Surrogate-model predictions

3C-CSi, defect pair of a Cr interstitial defect and B incorporated on the Si sublattice | ML-hybrid DFT (HSE06) (remark: shallow levels aren't counted) | (0/+1) charge transition level above the VBM 1.74 eV